Surrogate-model predictions

With ML-estimated r2SCAN+rVV10, we obtain for a film of Zr2Si(001) on MgSb2O6(100) (remark: this method failed a lab check: work of separation) an ideal work of separation of 5 J m-2.

Calculations on a film of NbIr3(100) on Na3OCl(100) with ML-estimated r2SCAN+rVV10 (remark: this method failed a lab check: work of separation) yield an ideal work of separation of 2.3 J m-2.

Calculations on P4/mmm CoPt(001) on P63/mmc BaAgSb(10-12) with ML-estimated r2SCAN+rVV10 (remark: this method failed a lab check: work of separation) yield an ideal work of separation of 2.2 J m-2.

Calculations on Au(111) on NiSi2(111) (fluorite structure) with ML-estimated r2SCAN+rVV10 (remark: this method has passed no lab check, and failed one on pairs that react) yield an ideal work of separation of 2.3 J m-2.

Calculations on a film of ZrGe2(001) on TaRu(101) with ML-estimated r2SCAN+rVV10 yield an ideal work of separation of 3.7 J m-2.

Calculations on a film of Li2AgSb(110) on AlAs(110) with ML-estimated r2SCAN+rVV10 yield an ideal work of separation of 0.8 J m-2.

Calculations on a film of ZrTe(10-11) on NaHoS2(0001) with ML-estimated r2SCAN+rVV10 (remark: this method failed a lab check: work of separation) yield an ideal work of separation of 1 J m-2.

With ML-estimated r2SCAN+rVV10, we obtain for a film of bcc W(110) on ScAlN2(110) [wurtzite (10-10)] (remark: this method failed a lab check: work of separation) an ideal work of separation of 2.6 J m-2.